Approximate values from a learned model for materials that may not exist (not simulated directly)

We ran ML-r2SCAN on the (211) surface plane of C1 Si3 Zr5 (P4/mbm) and found that its vacuum work function is 3.61 eV.
When the (100) surface of Ba2Bi (I4/mmm) is calculated with ML-r2SCAN, the vacuum work function is 2.36 eV.